Estimated by a model fitted to DFT

1. TaC, Mg_Ta bound to a nearest-neighbour Ta vacancy, rock-salt: ML-predicted r2SCAN long-range migration barrier 4.66 eV
2. CdTe (space group F-43m), diffusing F interstitials [-1], zinc-blende: estimated HSE06 migration enthalpy 0.9 eV
3. rutile TiO2, Ti-site Ni with an adjacent Ti vacancy [-2]: ML-predicted r2SCAN migration barrier 1.9 eV
4. Cu2O (space group Pn-3m), interstitial I [+1], cuprite: surrogate r2SCAN activation energy for migration 0.37 eV
5. Y3Al5O12 (space group Ia-3d), migration of interstitial C, garnet, charge 0: ML-r2SCAN migration barrier 1.47 eV
6. 3C-SiC, Ca_C-V_C pair in charge state -2: ML-HSE06 activation energy for migration 4.67 eV
7. bulk 2H-WS2, Cu_i [0]: ML-predicted r2SCAN migration barrier 0.59 eV
8. BN (space group P63/mmc), platinum migration by the interstitial mechanism, hexagonal, charge +2: ML-predicted r2SCAN diffusion barrier 0.59 eV
9. GaSb, Ga-site B with an adjacent Ga vacancy carrying total charge -1, zinc-blende: surrogate HSE06 activation energy for migration 2.16 eV
10. zinc-blende ZnSe, interstitially diffusing Mo carrying total charge 0: ML-predicted HSE06 energy barrier for diffusion (excluding formation) 1.1 eV
11. CaF2 (space group Fm-3m), Nb migration by the interstitial mechanism, fluorite-type, charge +5: ML-estimated r2SCAN migration barrier 3 eV
12. bixbyite Y2O3, Si in interstitial configuration carrying total charge +2: ML-estimated HSE06 activation energy for migration 1.79 eV
13. BAs (space group F-43m), interstitial hydrogen diffusion, zinc-blende, charge -1: surrogate r2SCAN migration energy 1.08 eV
14. BeO, interstitial Au in charge state +1, wurtzite: ML-r2SCAN diffusion barrier 0.72 eV
15. bulk 2H-WSe2, I(i) carrying total charge -1: surrogate r2SCAN migration barrier 1.3 eV
16. ZrSiO4, Pt interstitial [+2], zircon-type: ML-estimated r2SCAN diffusion barrier 1.07 eV